Estimates, from a fitted model

Columns: ML-estimated dielectric constant; ML-estimated melting point T_m [K]; ML-estimated band gap E_g [eV]; ML-estimated high-frequency dielectric constant; ML-estimated atomic volume [Å³]
Bi₀.₁₅Y₀.₈₅VO₄ is 14.0 1864 3.3 4.2 13.55
BaMo0.33W0.67S4 is 10.5 1274 2.0 5.4 26.9
AgTa₀.₂Nb₀.₈O₃ is 209 1430 2.8 6.1 12.23
CuBr₂O₆ is 6.7 549 2.8 3.5 14.68
Sr₂DyRu₀.₈Mo₀.₂O₆ is 22.1 2105 1.5 5.1 13.70
NaNbZnO4 is 13.0 1357 3.8 3.7 12.41
TlGaSe3 (Cmc21) is 15.8 833 1.7 7.5 27.3
Na₅Ga₂P₃O₁₃ is 7.3 1255 5.9 2.5 12.13
Tl₂B₇H₅O₁₄ is 7.4 685 4.4 2.8 11.11
BaCa₄Ta₄O₁₅ is 36.0 1963 4.3 4.1 13.12
LiScS₂O₈ is 7.6 1095 6.4 2.7 12.37
NbO₆SmSr₂ is 30.4 2571 3.9 4.3 14.44
SrLa2Al2O7 is 20.7 2085 5.1 4.0 12.10
Ga0.9Fe0.1F3 is 6.4 1059 5.0 2.1 11.83
BaBeH₄O₄ is 8.8 898 6.0 2.7 10.16
Ni0.01Pb1.99O3 is 24.2 1178 1.7 6.4 15.32